Surrogate-model predictions

## quartz-type GeO2, single Ge vacancy immediately neighbouring one Nb atom in place of a host Ge atom
ML-HSE06 results
remark: shallow levels aren't counted
energy of the +1/0 transition below the conduction band bottom: 3.18 eV

## wurtzite GaN (P63mc), As on N's site next to Y on Ga's site
estimated HSE06 results
remark: shallow levels aren't counted
transition level below conduction band (+1/0): 2.58 eV

## zircon-type HfSiO4, complex of the In_Si substitutional defect and Na occupying one Si site at nearest-neighbour separation
ML-estimated HSE06 results
remark: shallow levels aren't counted
+2/+1 transition level relative to the CBM (downward): 7.02 eV

## rhombohedral LaAlO3, B_La-N_O pair
ML-estimated HSE06 results
remark: shallow levels aren't counted
distance of the -1/-3 level below the conduction band: 0.7 eV

## Hf0.5Zr0.5O2 in hafnia's polar orthorhombic form, with Hf and Zr in alternate (001) planes, complex of a Be_Zr substitution and substitutional Zn on the Hf sublattice
surrogate HSE06 results
remark: shallow levels aren't counted
transition level below conduction band (+1/0): 4.87 eV

## beta-Si3N4 (P63/m), substitutional Ag on the Si site and a vacant N site on neighbouring sites
estimated HSE06 results
remark: shallow levels aren't counted
transition level below conduction band (-3/-4): 0.72 eV

## silicon, one Co atom in an interstitial position and K at an interstitial site on neighbouring sites
estimated HSE06 results
remark: shallow levels aren't counted
+1/0 thermodynamic level below the CBM: 0.08 eV

## β-Ga2O3, Cl interstitial immediately neighbouring In substituting for Ga
ML-predicted HSE06 results
remark: shallow levels aren't counted
E_C − ε(+1/0): 1.49 eV